Machine-learning estimates, not calculations

crystal & system & theory & binding energy of the complex (isolated defects minus complex) for neutral defects [eV] \\
\hline
GaN & complex of a fluorine atom occupying a nitrogen lattice site and a nitrogen interstitial & estimated HSE & 2.71 \\